ML-r2SCAN with HSE06's shift gives B-Si-O-N glass (cation ratio B:Si = 54:46, N/(N+O) = 0.75) (remark: a learned potential made the glass; this method failed a lab check) a predicted Tauc gap of 4.43 eV. ML-r2SCAN with HSE06's shift gives Ge–Si–Sb–S glass (42 at.% Ge, 9 at.% Si, 12 at.% Sb and 37 at.% S) (remark: a learned potential made the glass; this method failed a lab check) a predicted Tauc gap of 0.68 eV. ML-r2SCAN with HSE06's shift gives amorphous Sb50Ge13Te32S5 (remark: a learned potential made the glass; this method failed a lab check) a predicted Tauc gap of 0.35 eV. ML-r2SCAN with HSE06's shift gives PbLaSiOx glass (Pb:La:Si = 53:31:16) (remark: a learned potential made the glass; this method failed a lab check) a predicted Tauc gap of 2.95 eV.